Estimates from a network trained on simulations for known or invented materials (not calculations)

Q: What does ML-DFT-PBEsol give for orthorhombic V7Tc7Ni3Al4B14 in #38?
A: The formation energy per atom is -0.6 eV/atom.